Surrogate-model predictions

| formula | symmetry | case | functional | result |
|---|---|---|---|---|
| wurtzite ZnO | - | interstitial Cl atom adjacent to the F_O substitutional defect | ML-estimated HSE06 | binding energy (Fermi level at the conduction band's bottom) -0.47 eV |
| zinc-blende ZnS | - | first-neighbour pair formed by Sn at a site normally held by Zn and a single C atom replacing Zn | estimated HSE06 | Fermi-level-dependent binding energy at mid-gap 0.82 eV |
| beta-Si3N4 | P63/m | nearest-neighbor pair of a lithium interstitial and a boron atom occupying a silicon site | estimated HSE06 | binding energy (positive if they attract) (between neutral defects) 5.48 eV |
| monoclinic HfO2 | - | nearest-neighbour configuration of In substituting for Hf and the C_i defect | ML-predicted HSE06 | neutral binding energy 3.15 eV |
| wurtzite AlN | - | In substituting for Al paired with Si on the Al site | ML-predicted HSE06 | binding energy (positive if they attract) (In_Al(0) + Si_Al(+1) → In_Al–Si_Al(+1)) 0.07 eV |
| crystalline InGaZnO4, with Ga and Zn ordered in rows | - | Fe at a site normally held by Ga directly beside As at a site normally held by In | ML-HSE06 | energy lowering upon pairing, As_In(+2) + Fe_Ga(0) → As_In–Fe_Ga(+2) 0.06 eV |
| GaAs | - | complex formed by Al replacing Ga and vanadium in an interstitial position | surrogate HSE06 | binding energy (positive if they attract) (Al_Ga(0) + vanadium_i(+2) → Al_Ga–vanadium_i(+2)) 0.06 eV |
| germanium | - | one Al atom in place of a host Ge atom immediately neighbouring a single Cu interstitial | ML-HSE06 | binding energy with the Fermi level at the valence band's top 0.42 eV |
| β-Ga2O3 | - | 1NN complex of one Be atom in place of a host Ga atom with Sc on the Ga sublattice | estimated HSE06 | stabilization energy of the pair in Be_Ga(-1) + Sc_Ga(0) → Be_Ga–Sc_Ga(-1) 0.11 eV |
| hafnon, HfSiO4 | - | O vacancy beside Mg substituting for Hf | ML-predicted HSE06 | binding energy in the neutral charge state 6.77 eV |
| orthorhombic Si2N2O | - | nearest-neighbour pair of the V_N defect and Hf substituting for Si | estimated HSE06 | energy released by the reaction Hf_Si(-2) + v_N(-1) → Hf_Si–v_N(-3) 1.05 eV |
| α-quartz SiO2 | - | Al-on-Si substitution as a nearest neighbour of the H_i defect | estimated HSE06 | binding energy (positive if they attract) (between neutral defects) 5.93 eV |